These calculated values have been blurred a little, so none is exact

* α-quartz SiO2 (P3221), nearest-neighbour pair of B at a site normally held by Si and the Ga_Si substitutional defect: approximate HSE06 (remark: the host may rearrange around B_Si–Ga_Si(0)) pair binding energy (B_Si(0) + Ga_Si(0) → B_Si–Ga_Si(0)) 1.14 eV
* HfZrO4 (Pc), complex of Ta at a site normally held by Hf and the Y_Zr substitutional defect at nearest-neighbour separation, an ordered alloy: approximate HSE06 binding energy (positive if they attract) (Ta_Hf(0) + Y_Zr(-1) → Ta_Hf–Y_Zr(-1)) 0.01 eV
* monoclinic HfO2, Lu on Hf's site next to a vacancy of O: approximate HSE06 ε(+1/0) − E_V 3.83 eV
* c-Si, tellurium atom occupying a silicon site beside an aluminum atom occupying a silicon site: approximate HSE06 pair binding energy (Al_Si(-1) + Te_Si(+2) → Al_Si–Te_Si(+1)) 1.45 eV
* diamond-cubic Ge (Fd-3m), nearest-neighbor pair of interstitial H and N substituting for Ge: approximate HSE06 (remark: N_Ge–H_i(-1) may not be converged) thermodynamic 0/-1 level above the valence band 0.69 eV
* wurtzite GaN (P63mc), nearest-neighbour pair of As substituting for N and a single Ca atom replacing Ga: approximate HSE06 (remark: As_N–Ca_Ga can rearrange into a lower defect) association energy for As_N(+1) + Ca_Ga(+1) → As_N–Ca_Ga(+2) 1.24 eV
* α-Al2O3 (R-3c), 1NN complex of Hf on the Al sublattice with the F-on-O substitution: approximate HSE06 (remark: some electrons of F_O–Hf_Al(-3) may be the host's own; some electrons of F_O–Hf_Al(-4) may be the host's own) ε(-3/-4) referenced to the valence band edge 8.37 eV
* zircon (ZrSiO4), Al_Si-V_O pair: approximate HSE06 stabilization energy of the pair in Al_Si(0) + v_O(+2) → Al_Si–v_O(+2) 0.79 eV
* rock-salt MgO, Ga on Mg's site next to a vacancy of Mg: approximate HSE06 binding energy (attraction positive) for Ga_Mg(+1) + v_Mg(+1) → Ga_Mg–v_Mg(+2) -0.04 eV
* β-Si3N4, substitutional C on the Si sublattice beside a C_N substitution: approximate HSE06 +2/+1 transition level relative to the CBM (downward) 5.29 eV
* zinc-blende CdTe (F-43m), nearest-neighbor pair of a vacancy on the Te site and Ga at a Cd site: approximate HSE06 ε(+3/+1) − E_V -0.04 eV
* BeO, Ge(i)(+4), wurtzite: approximate r2SCAN (remark: In r2SCAN another form that isn't compact lies up to 0.2 eV below the one that the barrier counts from) rate-limiting migration barrier (in all three dimensions) 2.62 eV
* 4H-SiC, Ge substituting for Si paired with Si replacing a C atom: approximate HSE06 (remark: Ge_Si–Si_C(0) can rearrange into a lower defect) energy lowering upon pairing, Ge_Si(0) + Si_C(0) → Ge_Si–Si_C(0) -0.09 eV
* bulk 2H-WS2, Cl atom at an interstitial site [+1]: approximate HSE06 rate-limiting migration barrier (within the (0 0 1) plane) 0.78 eV
* bixbyite Y2O3, F substituting O and migrating via a O vacancy in charge state +1: approximate HSE06 long-range migration barrier (in all three dimensions) 1.99 eV
* orthorhombic Si2N2O, interstitial H atom adjacent to a single P atom replacing Si: approximate HSE06 binding energy, neutral complex from neutral partners 3.48 eV
* monoclinic Ga2O3, sulfur substituting for oxygen paired with substitutional silicon on the gallium sublattice: approximate HSE06 energy gain upon S_O(0) + Si_Ga(+1) → S_O–Si_Ga(+1) -0.02 eV
* fcc Ag, Co on Ag moving with a neighbouring V_Ag: approximate r2SCAN migration enthalpy (in all three dimensions) 1.01 eV
* tetragonal SrTiO3, +2 state of interstitial Co, unpaired electrons: 1: approximate HSE06 (remark: The search reached its limit of time before it had tried every likely hop, so a lower path is likelier than usual; If the spin changes on the way, to 3 unpaired electrons, the barrier in r2SCAN could be as low as 1.56 eV; If the spin changes on the way, to 3 unpaired electrons, the barrier in HSE06 could be as low as 1.48 eV) migration barrier (in all three dimensions) 1.18 eV
* wurtzite AlN, C on N's site next to Mg on Al's site: approximate HSE06 (remark: C_N–Mg_Al(+4) can rearrange into a lower defect; C_N–Mg_Al(+4) may not be converged) transition level above valence band (+4/0) 0.99 eV
* monoclinic ZrO2 (P21/c), complex of a F_O substitution and Si replacing a Zr atom: approximate HSE06 location of ε(+1/-1) above the valence band edge 4.42 eV
* InP, Sn_In-V_In pair [-2], zinc-blende: approximate HSE06 long-range migration barrier (in all three dimensions) 2.25 eV